Estimates, from a fitted model

# ML-estimated static dielectric constant; ML-estimated highest zone-centre phonon frequency [cm-1]; ML-estimated enthalpy of formation [eV/atom]; ML-estimated total thermal conductivity [W/(cm K)]
AgAs0.65V0.35O3 11 950 -1.3 0.0101
Ba2K2C3O9 7.5 1404 -2.3 0.0157
Ag3VSe4 7.0 342 -0.34 0.0075
WNdSbO6 26 871 -2.5 0.0175
CoH12Br2O6 5.1 3353 -1.0 0.0156
CaMnSi2S6 10 597 -1.2 0.0172
Sr0.95Ti0.99Cu0.01O3 300 582 -3.5 0.099
PbTi0.93Sn0.07O3 120 765 -2.5 0.0217
Ba2CaSi2O7 11 997 -3.4 0.0178
Pd2Li4La2Ba2O11 17 643 -2.3 0.0193
LaNaP2O7 9 1167 -3.0 0.0193
Y3GdS6 17 346 -2.4 0.0159
Sb2.23N1.77 33 582 0.19 0.065
BaSiMoO5 13 1005 -2.8 0.0370
Cu0.89Ge2.392Si0.208P2.5 (F-43m) 17 449 -0.12 0.0411
CO6PbSn 14 1399 -1.4 0.070